Values estimated by a neural network for real and hypothetical materials (not first-principles results):

formula; functional; remark; result
Al0.5625Ga0.4375As/GaP heterojunction, coherently strained to (001)-oriented GaAs; ML-HSE06 with spin–orbit coupling; this method failed a lab check; conduction-band edge of the second layer above that of the first layer -0.3 eV
amorphous Si62La31Sc7 oxynitride with 19% N; ML-r2SCAN+rVV10; a learned potential made the glass; mass per unit volume 4.1 g/cm³